Surrogate-model predictions

Pm-3m YbHg(100) on F-43m BN(110) by ML-predicted r2SCAN+rVV10 (remark: this method failed a lab check: work of separation) -> interface separation energy 1.73 J/m2
I4/mmm SrGa4(103) on P4/mmm NbRu(110) by ML-predicted r2SCAN+rVV10 -> interface separation energy 2.95 J/m2
cubic SrMg(100)/cubic MgAu(100) junction by ML-predicted r2SCAN+rVV10 -> interface separation energy 2.43 J/m2
Cmcm ScGe(001) on P6/mmm LaZn5(11-21) by ML-predicted r2SCAN+rVV10 -> interface separation energy 1.97 J/m2
P6/mmm LaGa2(0001) on C2/m NbTe2(20-1) by ML-predicted r2SCAN+rVV10 -> interface separation energy 1.91 J/m2
P4/mmm MnPt(101) on P63/mmc Mg(0001) by ML-predicted r2SCAN+rVV10 -> interface separation energy 2.54 J/m2
P63/mmc PtSb(10-10) on P4/nmm PbClF(001) by ML-predicted r2SCAN+rVV10 (remark: this method failed a lab check: work of separation) -> interface separation energy 0.28 J/m2
cubic ZrRu(110)/antifluorite Na2O(110) junction by ML-predicted r2SCAN+rVV10 (remark: this method failed a lab check: work of separation) -> interface separation energy 1.87 J/m2
monoclinic Co2Al9(001)/cubic SrTiO3(100) junction by ML-predicted r2SCAN+rVV10 (remark: this method failed a lab check: work of separation) -> interface separation energy 2.24 J/m2
molybdenum disilicide-structured WSi2(110) with a CuZn(110) overlayer by ML-predicted r2SCAN+rVV10 (remark: this method has passed no lab check, and failed one on pairs that react) -> work of interfacial separation per unit area 2.93 J/m2
anti-CdI2-structured Nb2C(01−11) with a TiAl(101) overlayer by ML-predicted r2SCAN+rVV10 (remark: this method has passed no lab check, and failed one on pairs that react) -> work of interfacial separation per unit area 3.75 J/m2
δ-NbN(100)/cubic GaN(100) junction by ML-predicted r2SCAN+rVV10 (remark: this method failed a lab check: work of separation) -> interface separation energy 3.98 J/m2
fluorite-type PtIn2(111)/orthorhombic ZrTe5(010) junction by ML-predicted r2SCAN+rVV10 -> interface separation energy 0.52 J/m2
α-V3S(110)/hexagonal LaBr3(11-20) junction by ML-predicted r2SCAN+rVV10 (remark: this method failed a lab check: work of separation) -> interface separation energy 0.81 J/m2
cubic C(111)/rhombohedral ZnGeO3(0001) junction by ML-predicted r2SCAN+rVV10 -> interface separation energy 0.7 J/m2
trigonal PtSe2(0001)/trigonal V6C5(0001) junction by ML-predicted r2SCAN+rVV10 -> interface separation energy 1.26 J/m2
tetragonal Ir3Si(001)/cubic Sr3SnO(100) junction by ML-predicted r2SCAN+rVV10 -> interface separation energy 2.88 J/m2
I4/mcm Ta2B(101) on P213 RuGe(110) by ML-predicted r2SCAN+rVV10 (remark: this method failed a lab check: work of separation) -> interface separation energy 4.61 J/m2
fcc Co(110)/rhombohedral LaAlO3(01-12) junction by ML-predicted r2SCAN+rVV10 (remark: this method failed a lab check: work of separation) -> interface separation energy 1.41 J/m2
cubic BaMoO3(100)/hexagonal Ti(0001) junction by ML-predicted r2SCAN+rVV10 -> interface separation energy 4.11 J/m2
orthorhombic ZrSi(010)/tetragonal Zr3Ge(100) junction by ML-predicted r2SCAN+rVV10 -> interface separation energy 3.1 J/m2
Fd-3m NdMg2(111) on I4/mcm Hf2Ge(211) by ML-predicted r2SCAN+rVV10 -> interface separation energy 2.4 J/m2
orthorhombic PtO2(010)/cubic CdTe(110) junction by ML-predicted r2SCAN+rVV10 -> interface separation energy 1.55 J/m2
cubic BaF2(110)/tetragonal CdSnAs2(101) junction by ML-predicted r2SCAN+rVV10 -> interface separation energy 0.44 J/m2
cubic KMnF3(111)/orthorhombic LaInO3(110) junction by ML-predicted r2SCAN+rVV10 -> interface separation energy 1.86 J/m2
monoclinic TaSe3(10-2)/cubic Rb2SnCl6(110) junction by ML-predicted r2SCAN+rVV10 (remark: this method failed a lab check: work of separation) -> interface separation energy 0.25 J/m2
tetragonal W2B(101)/CdSb-type ZnAs(010) junction by ML-predicted r2SCAN+rVV10 (remark: this method failed a lab check: work of separation) -> interface separation energy 2.93 J/m2
P63/mmc Cr2AlC(0001) on Cmcm BaPd(010) by ML-predicted r2SCAN+rVV10 -> interface separation energy 1.54 J/m2
β-W(110)/tetragonal Zr2Ni(101) junction by ML-predicted r2SCAN+rVV10 -> interface separation energy 4.33 J/m2
rhombohedral Ti8C5(01-12)/cubic ScAl3(100) junction by ML-predicted r2SCAN+rVV10 -> interface separation energy 2.44 J/m2
P63/mmc Be(10-11) on P21/c BaO2H2(001) by ML-predicted r2SCAN+rVV10 (remark: this method failed a lab check: work of separation) -> interface separation energy 0.44 J/m2
PbFCl-type NdSF(001)/tetragonal BaMoO4(001) junction by ML-predicted r2SCAN+rVV10 -> interface separation energy 1.02 J/m2